Output of a DFT surrogate (not first-principles results)

With ML-r²SCAN with HSE06 band edges, we obtain for a substitutional F impurity at the S site in CdS2 [Pa-3] (growth conditions giving the lowest defect formation energy) (remark: further charges may be stable) an E_f(q = +1, E_F = E_VBM) of 1.2 eV. With ML-r²SCAN with HSE06 band edges, we obtain for a substitutional Fe impurity at the Mg site in MgWO4·H2O [P-1] (growth conditions giving the lowest defect formation energy) (remark: further charges may be stable) an E_f(q = +1, E_F = E_VBM) of -2.7 eV. With ML-r²SCAN with HSE06 band edges, we obtain for a substitutional Zn impurity at the Cu site in LiCuO [I4/mmm] (growth conditions giving the lowest defect formation energy) (remark: further charges may be stable) an E_f(q = +1, E_F = E_VBM) of 0.5 eV. Calculations on an As antisite on the Ga site in ordered In0.5Ga0.5As [P-4m2] (growth conditions giving the lowest defect formation energy) with ML-r²SCAN+rVV10 with HSE06 band edges (remark: further charges may be stable) yield an E_f(q = +1, E_F = E_VBM) of 0.9 eV. Calculations on Nb on Zr's site in Tl2ZrSe3 [P21/m] (in the growth that favours it most) with ML-r²SCAN+rVV10 with HSE06 band edges (remark: further charges may be stable) yield an E_f(q = +1, E_F = E_VBM) of 0.3 eV. With ML-r²SCAN with HSE06 band edges, we obtain for the H interstitial in BaCu2O2 [I41/amd] (growth conditions giving the lowest defect formation energy) (remark: further charges may be stable) an E_f(q = +1, E_F = E_VBM) of 0.5 eV. With ML-r²SCAN with HSE06 band edges, we obtain for interstitial Ag in YAgSe2 [P212121] (in the growth that favours it most) (remark: further charges may be stable) an E_f(q = +1, E_F = E_VBM) of -0.3 eV. Calculations on a Pt interstitial in BaPtC2 [Cmcm] (growth conditions giving the lowest defect formation energy) with ML-r²SCAN with HSE06 band edges (remark: further charges may be stable) yield an E_f(q = +1, E_F = E_VBM) of 2.3 eV. With ML-r²SCAN with HSE06 band edges, we obtain for the H interstitial in ordered MgSe0.2S0.8 [I4/mmm] (growth conditions giving the lowest defect formation energy) (remark: further charges may be stable) an E_f(q = +1, E_F = E_VBM) of 0.3 eV. With ML-r²SCAN+rVV10 with HSE06 band edges, we obtain for Sb on Sn's site in SnS2 [R-3m] (in the growth that favours it most) (remark: further charges may be stable) an E_f(q = +1, E_F = E_VBM) of -0.9 eV. With ML-r²SCAN with HSE06 band edges, we obtain for a substitutional Mo impurity at the Si site in BaSi4O9 [P-6c2] (growth conditions giving the lowest defect formation energy) (remark: further charges may be stable) an E_f(q = +1, E_F = E_VBM) of -1.5 eV. With ML-r²SCAN+rVV10 with HSE06 band edges, we obtain for the H interstitial in Zn3Te2Se [Cc] (growth conditions giving the lowest defect formation energy) (remark: further charges may be stable) an E_f(q = +1, E_F = E_VBM) of 1.2 eV. Calculations on a substitutional Al impurity at the Ge site in NiGeS3 [C2/m] (growth conditions giving the lowest defect formation energy) with ML-r²SCAN+rVV10 with HSE06 band edges (remark: further charges may be stable) yield an E_f(q = +1, E_F = E_VBM) of 1.3 eV. Calculations on an O interstitial in MgTiO3 [R3c] (growth conditions giving the lowest defect formation energy) with ML-r²SCAN with HSE06 band edges (remark: further charges may be stable) yield an E_f(q = +1, E_F = E_VBM) of 1.9 eV. With ML-r²SCAN with HSE06 band edges, we obtain for a Hf interstitial in Sc2HfO5 [Cmcm] (growth conditions giving the lowest defect formation energy) (remark: further charges may be stable) an E_f(q = +1, E_F = E_VBM) of -1.7 eV. With ML-r²SCAN with HSE06 band edges, we obtain for Cr on Mg's site in Mg6SeS5 [C2/m] (in the growth that favours it most) (remark: further charges may be stable) an E_f(q = +1, E_F = E_VBM) of -1.3 eV.